Crystal, Space group, Theory, CIELAB lightness L*
Sc3Ir7B2, R-3m, ML-r²SCAN, 82